Approximate values from a learned model (not calculations)

[ML-r²SCAN+U] PbRu2Cr2CaO12 in R3, #146, T = 300 K: isotopically pure lattice thermal conductivity = 2.5 W/(m K)
[ML-r²SCAN+rVV10] UY2Sr3P6 in C2/m, #12: mean lattice thermal conductivity with one isotope of each element at 300 K by the Boltzmann equation in r2SCAN = 9 W/(m K)
[ML-r2SCAN] UNd2S5 in Pnma, #62, T = 300 K: isotopically pure lattice thermal conductivity = 2.4 W/(m K)
[ML-r²SCAN+U] FeYBa3O6 in R-3c, #167, T = 300 K: isotopically pure lattice thermal conductivity = 4 W/(m K)
[ML-r²SCAN+rVV10] Sn3(AsO4)2·8H2O in C2/m, at 300 K: isotopically pure lattice thermal conductivity = 1.7 W/(m K)
[ML-r²SCAN+U] Sr3CrAl3O9 in R-3, #148, T = 300 K: isotopically pure lattice thermal conductivity = 3.2 W/(m K)
[ML-r²SCAN+rVV10] CuC4Br2H4Cl2 in C2/m, #12, T = 300 K: isotopically pure lattice thermal conductivity = 1.4 W/(m K)
[ML-r2SCAN] Hg2Gd2NaIO5 in P-1, #2, T = 300 K: isotopically pure lattice thermal conductivity = 2.6 W/(m K)
[ML-r2SCAN] V6Ca3Cs2BrO20 in P-1, #2, temperature: 300: mean lattice thermal conductivity with one isotope of each element at 300 K by the Boltzmann equation in r2SCAN = 1.1 W/(m K)
[ML-r2SCAN] Tl4SiS4 in Cc, #9: mean lattice thermal conductivity with one isotope of each element at 300 K by the Boltzmann equation in r2SCAN = 0.3 W/(m K)
[ML-r²SCAN+rVV10] BiMgNa in P4/nmm, #129, temperature: 300: mean lattice thermal conductivity with one isotope of each element at 300 K by the Boltzmann equation in r2SCAN = 2.3 W/(m K)
[ML-r2SCAN] Ba2B2O5 in P2_1/c, #14, T = 300 K: isotopically pure lattice thermal conductivity = 1.4 W/(m K)
[ML-r2SCAN] Zr2CsSb3O12 in P4/n, #85, T = 300 K: isotopically pure lattice thermal conductivity = 3 W/(m K)
[ML-r2SCAN] ZnCaO2 in Pna2_1, #33: mean lattice thermal conductivity with one isotope of each element at 300 K by the Boltzmann equation in r2SCAN = 7 W/(m K)
[ML-r²SCAN+U] NbHfCrS6 in P4_2nm, #102, T = 300 K: isotopically pure lattice thermal conductivity = 5 W/(m K)
[ML-r²SCAN+rVV10] SnLa4Se7 in P-3m1, #164, T = 300 K: isotopically pure lattice thermal conductivity = 1.0 W/(m K)
[ML-r2SCAN] Mo2V4MgNa12O24 in R-3, #148, T = 300 K: isotopically pure lattice thermal conductivity = 1.1 W/(m K)
[ML-r2SCAN] Ca2YV8S18 in C2/m: mean lattice thermal conductivity with one isotope of each element at 300 K by the Boltzmann equation in r2SCAN = 2.2 W/(m K)
[ML-r²SCAN+rVV10] Zn3Te2S in Cc, #9, T = 300 K: isotopically pure lattice thermal conductivity = 11 W/(m K)
[ML-r2SCAN] K2CeMnO4 in P2/m, at 300 K: isotopically pure lattice thermal conductivity = 3.0 W/(m K)
[ML-r2SCAN] Ni4Sc3Ba11P3O11 in P1, #1, T = 300 K: isotopically pure lattice thermal conductivity = 1.4 W/(m K)
[ML-r2SCAN] MnSe in P4_2/mmc, #131: mean lattice thermal conductivity with one isotope of each element at 300 K by the Boltzmann equation in r2SCAN = 8 W/(m K)
[ML-r2SCAN] CsSnF5 in P4/mmm, at 300 K: isotopically pure lattice thermal conductivity = 0.9 W/(m K)
[ML-r2SCAN] CuLa3GeS7 in P6_3, #173: mean lattice thermal conductivity with one isotope of each element at 300 K by the Boltzmann equation in r2SCAN = 2.6 W/(m K)